{"formula": "CaMgMo2N4", "sg": "P-3m1", "case": "(0001) facet", "xc": "ML-DFT-r2SCAN", "surface energy [J/m^2]": 2.26}
{"formula": "HgPdP2O7", "sg": "C2/c", "case": "at 300 K", "xc": "ML-DFT-r2SCAN", "κ_lat without phonon-isotope scattering [W/(m·K)]": 1.48}
{"formula": "Ba2CuO6W", "sg": "Fm-3m", "case": "(110) facet, from the bulk band edges", "xc": "ML-DFT-r2SCAN", "VBM depth below vacuum [eV]": 5.92}
{"formula": "non-crystalline Zn37As34Ag9Lu20", "xc": "ML-r2SCAN+rVV10", "remark": "a learned potential made the glass", "E-modulus [GPa]": 64}